## amorphous Sb25Ag12Te63
ML-r2SCAN with HSE06's shift results
remark: a learned potential made the glass; this method failed a lab check
predicted band gap energy by the Tauc method: 0.49 eV